Crystal  Symmetry  Case  Method  Remark  (+/0) thermodynamic transition level above the valence band edge [eV]
Sn₃CO₈  I4̄2m, No. 121  Sn self-interstitial  ML-r2SCAN with HSE06 band edges  further charges may be stable  3.05
La2O3  Ia-3  Zr on La's site  ML-HSE06 hybrid DFT  further charges may be stable  4.56
Mg₂Ga₂Hf₂O₉  Pbcn, No. 60  Hf antisite on the Mg site  ML-r2SCAN with HSE06 band edges  further charges may be stable  5.09
CaCd₄S₅  I4̄, No. 82  S antisite on the Cd site  ML-HSE06 hybrid DFT  further charges may be stable  0.81
LaMgPO  P4/nmm, No. 129  F dopant on an O site  ML-HSE06 hybrid DFT  further charges may be stable  2.10
cubic cesium potassium antimonide  -  Sr dopant on a K site  ML-r2SCAN+rVV10 with HSE06 band edges  further charges may be stable  1.78
Ta6Si3Se7O14  R3c  Si vacancy  ML-HSE06 hybrid DFT  further charges may be stable  0.52
BaInSb₂Cl₅O₄  C2/m, No. 12  Cl antisite on the O site  ML-HSE06 hybrid DFT  further charges may be stable  2.32
K2MgH3F  Pnma  H vacancy  ML-HSE06 hybrid DFT  further charges may be stable  3.05
ordered AlAs₀.₂₅P₀.₇₅  Amm2, No. 38  Ge dopant on a P site  ML-HSE06 hybrid DFT  further charges may be stable  0.26
t-aluminum fluoride  -  H interstitial defect  ML-DD-RSH-CAM  further charges may be stable  8.63
ordered Hg₀.₅Cd₀.₅S  Pmn2₁, No. 31  Cl dopant on a S site  ML-HSE06 hybrid DFT  further charges may be stable  1.21